Estimates, from a fitted model

# ML-estimated optical refractive index; ML-estimated atomic volume Ω [Å^3]; ML-estimated shear modulus [gigapascals]; ML-estimated room-temperature thermal conductivity [W/mK]
ZnSe0.81O0.19: 2.5 20 29.9 3.9
SiMnO4: 2.1 11.0 65 8
Cu0.552Cd0.273Sn0.175F1.9Cl0.1: 1.6 13.8 20.6 1.1
Li5AsSO8: 1.6 10.6 33.9 2.1
BeAlGeO4(OH): 1.7 9.1 86 6.5
ScI3 (scandium triiodide): 2.3 38 9.2 1.2
K5Nd3Tl2Ge9O28: 1.8 15.2 34.2 1.7
Fe2.8Cr0.2O4: 2.6 10.3 63 6.5
Mo0.6Te1.4PbSe2O11: 2.1 14.7 22.4 1.2